Surrogate-model predictions for known or invented materials:

ML-DFT (r2SCAN) predicts that YNi on GaN(0001) has a specific interface energy γ$_i$ of 0.15 J/m2.
ML-DFT (r2SCAN) gives the ScSn$_2$/AlGaN$_2$ (0001) contact a specific interface energy γ$_i$ of 0.33 J/m2.